Estimates from a network trained on simulations for materials that may not exist (not simulated directly)

Calculations on amorphous Si0.03Se0.74S0.23 with ML-r2SCAN+rVV10 (remark: a learned potential made the glass) yield a Young's modulus of 11 GPa.